Machine-learning estimates, not calculations

{"compound": "wurtzite GaN", "system": "pair made of a Ga interstitial and a Fe interstitial", "method": "ML-HSE06", "remark": "shallow levels aren't counted", "(3+/2+) charge transition level above the VBM [eV]": 1.77}
{"compound": "wurtzite AlN", "space_group": "P6_3mc, hexagonal", "system": "pair made of a K-on-Al substitution and a Ca-on-Al substitution", "method": "ML-estimated HSE06", "remark": "shallow levels aren't counted", "(2+/+) charge transition level above the VBM [eV]": 0.4}
{"compound": "3C-SiC", "space_group": "F-43m", "system": "Al on C's site next to O on C's site", "method": "ML-HSE06", "remark": "shallow levels aren't counted", "(3+/2+) charge transition level above the VBM [eV]": 0.08}
{"compound": "alpha-quartz SiO2", "space_group": "P3221", "system": "C on O's site next to Te on O's site", "method": "surrogate HSE06", "remark": "shallow levels aren't counted", "(3+/2+) charge transition level above the VBM [eV]": 0.18}
{"compound": "2H-MoS2", "space_group": "P6_3/mmc, hexagonal", "system": "pair made of an I-on-S substitution and a F-on-S substitution", "method": "ML-predicted HSE06", "remark": "shallow levels aren't counted", "(+/0) charge transition level above the VBM [eV]": 0.76}
{"compound": "Ge-I", "system": "pair made of a vanadium interstitial and S at a substitutional site", "method": "surrogate HSE06", "remark": "shallow levels aren't counted", "(+/0) charge transition level above the VBM [eV]": 0.6}
{"compound": "rhombohedral LaAlO3", "system": "pair made of a Mn interstitial and a W-on-La substitution", "method": "surrogate HSE06", "remark": "shallow levels aren't counted", "(4+/3+) charge transition level above the VBM [eV]": 2.21}
{"compound": "β-Ga2O3", "space_group": "C2/m, monoclinic", "system": "pair made of a Ga interstitial and an I-on-O substitution", "method": "surrogate HSE06", "remark": "shallow levels aren't counted", "(5+/4+) charge transition level above the VBM [eV]": 0}
{"compound": "diamond cubic Si", "space_group": "Fd-3m, cubic", "system": "pair made of a Cl interstitial and Zn at a substitutional site", "method": "ML-predicted HSE06", "remark": "shallow levels aren't counted", "acceptor ionization energy (0/−) [eV]": 0.48}
{"compound": "ceria (CeO2)", "system": "pair made of a C interstitial and an As-on-Ce substitution", "method": "ML-HSE06", "remark": "shallow levels aren't counted", "(3+/+) charge transition level above the VBM [eV]": 2.23}
{"compound": "alpha-Al2O3", "space_group": "R-3c, rhombohedral", "system": "pair made of a Ni interstitial and a C-on-Al substitution", "method": "surrogate HSE06", "remark": "shallow levels aren't counted", "(+/0) charge transition level above the VBM [eV]": 4.69}
{"compound": "m-ZrO2", "system": "pair made of a H interstitial and an In-on-Zr substitution", "method": "surrogate HSE06", "remark": "shallow levels aren't counted", "(+/0) charge transition level above the VBM [eV]": 0.38}